Estimates, from a fitted model

# ML-estimated highest zone-center phonon frequency [meV]; ML-estimated bulk modulus [GPa]; ML-estimated Young's modulus [GPa]; ML-estimated formation enthalpy [eV/at.]; ML-estimated Debye temperature [K]
EuC₈: 192 124 231 -0.10 496
GaTbNaH₇: 224 36.5 60 -0.27 374
MnRb3Cl7: 42.2 13.6 16.4 -1.74 161
Sr₂Fe₀.₉Ni₀.₁TeO₆: 94.2 154 165 -2.33 439
Ca₀.₀₃Sr₂Fe₀.₄₇Te₀.₉₄Ni₀.₄₇O₆: 94.0 144 148 -2.31 418
TaB₁₂: 137 254 464 -0.16 861
Zn6C3N7: 222 81 83 -0.12 357
RbRuC2: 222 40.3 51 0.16 218
PCl₂F₁₁: 121 10.3 15.0 -1.46 191
Sn₂TiSr₃O₉: 96.6 159 231 -2.87 517
CdSe0.31Te0.69: 21.7 45.4 40.7 -0.57 166
KFeCr₂O₈: 117 32.2 49.1 -1.79 323
MnMg₂H₆: 230 66 134 -0.27 683
NaInC4O4: 236 39.0 38.7 -0.96 296
K₂SbAsO₆: 108 53 76 -1.85 366
NaC₈: 197 99 180 0.04 604
Ga4Gd2S9: 49.4 60 72 -1.41 293
K2BiPdI9: 23.8 12.5 13.5 -0.71 102
K₀.₃Rb₂.₇SiNO₃F₆: 168 21.7 26.6 -2.49 232
RuNaO₄: 105 24.7 30.7 -1.13 251
Co₃Si₂: 55.0 202 252 -0.44 538
Rb2NaGaP2: 41.6 26.3 37.5 -0.59 232